These calculated values have been blurred a little, so none is exact

HfSiO4 (space group I41/amd), La on Hf's site next to N on O's site
functional: approximate DFT-HSE06
remark: the host may rearrange around La_Hf–N_O(+3)
binding energy (positive if they attract) (La_Hf(-1) + N_O(+4) → La_Hf–N_O(+3)): 2.06 eV

Si, H(i)-Au(Si) associate
functional: approximate DFT-HSE06
binding energy (positive if they attract) (Au_Si(-1) + H_i(+1) → Au_Si–H_i(0)): 1.5 eV

Ge, Sn(Ge)-In(Ge) associate
functional: approximate DFT-HSE06
binding energy (positive if they attract) (Fermi level at the valence band's top): -0.01 eV

4H-SiC, B(C)-As(Si) associate
functional: approximate DFT-HSE06
binding energy (positive if they attract) (As_Si(+1) + B_C(0) → As_Si–B_C(+1)): 0.58 eV

bixbyite In2O3 (space group Ia-3), Mo on In's site next to interstitial F
functional: approximate DFT-HSE06
remark: F_i can rearrange into a lower defect
binding energy (positive if they attract) (between neutral defects): 2.97 eV

β-Ga2O3 (space group C2/m), N on O's site next to Zn on Ga's site
functional: approximate DFT-HSE06
transition level above valence band (+3/+2): 1.21 eV

monoclinic HfO2, Zr(Hf)-Lu(Hf) associate
functional: approximate DFT-HSE06
transition level above valence band (+1/0): 0.37 eV

HfZrO4 (space group Pc), C on O's site next to interstitial H, an ordered alloy
functional: approximate DFT-HSE06
binding energy (positive if they attract) (C_O(-2) + H_i(-1) → C_O–H_i(-3)): 0.38 eV